Output of a DFT surrogate for real and hypothetical materials

Q: What does ML-r²SCAN+rVV10 give for a (10$\bar{1}$2)-oriented surface of beta-thorium disilicide?
A: The E$_{vac}$ − E$_{F}$ is 3.73 eV.

Task: estimate the ML-r2SCAN result for an amorphous SiO$_{2}$/HfO$_{2}$ gate stack with 50% Be–50% Tm oxide dipole layer (remark: a learned potential made the glass; this method failed a lab check; the HfO2 is largely crystalline).
Answer: threshold voltage shift ΔV$_{th}$ -0.133 V

Task: estimate the ML-r²SCAN+U+rVV10 result for MnLaO4·5H2O (P-1).
Answer: modulus of elasticity in shear 15.6 GPa

Task: estimate the ML-r²SCAN+rVV10 result for Ag(111) in contact with andalusite-type Al$_{2}$SiO$_{5}$(001) (remark: this method failed a lab check).
Answer: work of separation 0.68 J m-2

Task: estimate the ML-HSE06 + spin-orbit coupling result for an Al$_{x}$Ga$_{1-x}$As (x = 0.5625)/In$_{x}$Ga$_{1-x}$P (x = 0.5) heterostructure, coherently strained to (110)-oriented InP (remark: this method failed a lab check).
Answer: band offset VBM(Al$_{0.5625}$Ga$_{0.4375}$As) − VBM(In$_{0.5}$Ga$_{0.5}$P) 0.14 eV

Q: What does ML-r2SCAN give for amorphous Ge27As9S39Te25 (remark: a learned potential made the glass)?
A: The total dielectric constant (electronic + ionic) is 11.9.

Q: What does ML-r²SCAN+rVV10 with HSE06 band edges give for I-4 ZnIn2Te4(100) on P63/mmc MoTe2(0001)?
A: The band offset VBM(ZnIn$_{2}$Te$_{4}$) − VBM(MoTe$_{2}$) is -0.73 eV.

Q: What does ML-r2SCAN give for AgCl3 (Im-3)?
A: The effective mass (holes) is 0.66 m₀.

Q: What does ML-r²SCAN+rVV10 give for strontium phosphide (SrP$_{3}$) (No. 14)?
A: The B$_{0}$ is 48.7 GPa.

Q: What does ML-HSE06, on the structure from r²SCAN give for Sr3W2O9 (R-3c)?
A: The electronic contribution to the relative permittivity at the HSE06 level is 3.70.

Task: estimate the ML model of the study of adsorption in HSE06+D4 (starting from r²SCAN's structures) result for the (010) surface of Cs2MoO2S2 (P21/c).
Answer: HSE06-D4 E$_{ad}$ of H 0.41 eV

Q: What does ML-r²SCAN+rVV10 with HSE06 band edges give for Pt(001) in contact with SiO$_{2}$(100) (rutile type)?
A: The Schottky barrier to the conduction band is 3.17 eV.